Estimated by a model fitted to DFT

| Compound | Functional | Remark | Work of separation [J m-2] |
|---|---|---|---|
| Pm-3m Sr3SnO(110) on P63/m Ti3Se4(10-10) | ML-estimated r2SCAN+rVV10 | - | 1 |
| PdAs2(111) grown on Th2N2Te(102) | ML-estimated r2SCAN+rVV10 | this method failed a lab check: work of separation | 1.26 |
| Zr3O(0001) grown on Mo5Si3(110) | ML-estimated r2SCAN+rVV10 | - | 4.14 |
| LaPt2(110) grown on YZn(100) | ML-estimated r2SCAN+rVV10 | - | 3.29 |
| Tl(0001) on RuB2(110) (ruthenium diboride structure) | ML-estimated r2SCAN+rVV10 | this method has passed no lab check, and failed one on pairs that react | 1.54 |
| P63/mmc Hf(10-10) on Pnma Ca2Sn(100) | ML-estimated r2SCAN+rVV10 | this method failed a lab check: work of separation | 1.99 |
| Sn(101) grown on AlP(111)A | ML-estimated r2SCAN+rVV10 | this method failed a lab check: work of separation | 1.17 |
| SrIn2O4(001) grown on AgInO2(01-12) | ML-estimated r2SCAN+rVV10 | - | 1.28 |
| MnSb(10-10) grown on Mg2GeO4(110) | ML-estimated r2SCAN+rVV10 | this method failed a lab check: work of separation | 1.65 |
| P4/mmm TiAl(001) on Fd-3m C(111) | ML-estimated r2SCAN+rVV10 | this method failed a lab check: work of separation | 7.1 |
| Zr3Te(110) grown on CaGeN2(001) | ML-estimated r2SCAN+rVV10 | this method failed a lab check: work of separation | 4.03 |
| Pt3Si(10-1) grown on Cu2SnS3(010) | ML-estimated r2SCAN+rVV10 | this method failed a lab check: work of separation | 1.97 |